ML-r2SCAN meta-GGA gives the neutral germanium vacancy in Ge₂P₂H₇ in P1̄ (Ge-rich) a formation energy of -0.10 eV. ML-DD-RSH-CAM predicts that Sn on Mg's site in MgSnO3 in R-3 (remark: further charges may be stable) has a (+1/0) donor level above the valence band of 5.17 eV. ML-r2SCAN+rVV10 gives amorphous Sb14Ge8Se78 (remark: a learned potential made the glass) an E of 15.0 GPa. ML-HSE06 with spin–orbit coupling gives the junction between InGaAs (In fraction 0.5) and InGaAs (In fraction 0.375), strained to InP (110) (remark: this method failed a lab check) a valence band offset (In₀.₅Ga₀.₅As relative to In₀.₃₇₅Ga₀.₆₂₅As) of -0.04 eV. ML-r2SCAN meta-GGA gives Zn₂BiLa₃O₈ in P4mm a K_0 of 119 GPa. ML-r2SCAN meta-GGA gives CaLu on amorphous SiO2 (remark: a learned potential made the glass; this method failed a lab check) a Φ_m,eff of 2.99 eV. ML-r2SCAN meta-GGA gives Zn2Si2SbAs7P7 in C2 an E_f of -0.08 eV atom⁻¹. ML-r2SCAN+rVV10 gives Na4HgSb2 in R-3m a CBM effective mass of 0.38 m0. an ML model of the study of adsorption in HSE06+D4 (starting from r2SCAN's structures) gives the Fe₄K₂O₇ (202̄1) surface in P3̄1m a ΔE_ads(CO) at the HSE06-D4 level of -0.82 eV. ML-r2SCAN meta-GGA gives amorphous Ta77Fe23 (remark: a learned potential made the glass) a dens. of 15.22 g/cm3. ML-r2SCAN meta-GGA gives an amorphous SiO₂/HfO₂ gate stack with 50% Lu–50% Pm oxide dipole layer (remark: a learned potential made the glass; this method failed a lab check; the HfO2 is largely crystalline) a Vth change of -0.399 V. ML-r2SCAN+rVV10 with HSE06 band edges gives AgTaF₆ (102) [P4₂/mcm] contacted by TiN (100) [Fm3̄m] (remark: this method failed a lab check) a Schottky barrier height for electrons of 1.50 eV. ML-RPBE gives the Al₄ThC₄ (011̄1) surface in P3̄m1 a ΔE_S (RPBE) of -1.47 eV. an ML model of a learned potential predicts that Ge–As–Sb–S glass (22 at.% Ge, 35 at.% As, 3 at.% Sb and 40 at.% S) has a dens. of 3.62 g/cm3. ML-r2SCAN with hybrid band edges predicts that Ga₀.₆Zr₀.₄O₁.₇/monolayer MoS₂ (remark: a learned potential made the glass; this method failed a lab check) has a conduction-band offset ΔE_c (Ga₀.₆Zr₀.₄O₁.₇ minus MoS₂) of 1.24 eV. ML-r2SCAN meta-GGA gives the AlIn₃O (110) surface in Pm3̄m a work function of 3.95 eV.